Output of a DFT surrogate for real and hypothetical materials.

Calculations on Ni2Si on AlGaN2(000-1) with ML-r2SCAN yield an interface energy E_int of 2.22 J m-2.
With ML-r2SCAN, we obtain for Co on c-BN(110) an interface energy E_int of 4.53 J m-2.
With ML-r2SCAN, we obtain for Ge(111) covered by MoP an interface energy E_int of 1.31 J m-2.
With ML-r2SCAN, we obtain for Si(110) covered by YIr, with Be segregated at the interface an interface energy E_int of -0.05 J m-2.
With ML-r2SCAN, we obtain for AlAs(001) covered by Ti3Pd5 an interface energy E_int of 0.50 J m-2.
With ML-r2SCAN, we obtain for Nb3Sn on Cd2SeTe(001) an interface energy E_int of 0.55 J m-2.
With ML-r2SCAN, we obtain for NiAs on 6H-SiC(000-1) an interface energy E_int of 1.49 J m-2.
With ML-r2SCAN, we obtain for AlN(000-1) covered by WIr an interface energy E_int of 2.80 J m-2.
With ML-r2SCAN, we obtain for BP(001) covered by FeB4 an interface energy E_int of 1.87 J m-2.
Calculations on ZrCu5 on Ga2AsSb(110) with ML-r2SCAN yield an interface energy E_int of 0.52 J m-2.
Calculations on SrSi on AlGaN2(0001) with ML-r2SCAN yield an interface energy E_int of 1.01 J m-2.
With ML-r2SCAN, we obtain for InGaAs2(001) covered by Ta3Sb an interface energy E_int of 0.71 J m-2.
Calculations on GaP(001) covered by ErAs with ML-r2SCAN yield an interface energy E_int of 0.68 J m-2.
Calculations on O-terminated diamond(111) covered by Ir2Si with ML-r2SCAN yield an interface energy E_int of -3.12 J m-2.
With ML-r2SCAN, we obtain for GaN(10-10) covered by LaSi an interface energy E_int of 0.54 J m-2.
Calculations on CdSe(0001) covered by ScAg4 with ML-r2SCAN yield an interface energy E_int of -0.38 J m-2.